Machine-learning estimates, not calculations

When Al3Sc(111) in contact with ZrSiO4(100) is calculated with estimated r2SCAN+rVV10 (remark: this method failed a lab check: a work of adhesion's change between two substrates), the reversible work per unit area to separate the interface into two free surfaces is 1.09 J m-2. When Cmcm ScSi(111) on P6/mmm TaB2(10-11) is calculated with estimated r2SCAN+rVV10, the work per unit area to separate the interface into two free surfaces is 2.69 J m-2. We ran estimated r2SCAN+rVV10 on the LaRu2(100)/TiB(101) interface and found that its work per unit area to separate the interface into two free surfaces is 4.28 J m-2. When the Au(110)/Cu2CdGeSe4(103) interface is calculated with estimated r2SCAN+rVV10 (remark: this method failed a lab check: work of separation), the work per unit area to separate the interface into two free surfaces is 1.05 J m-2.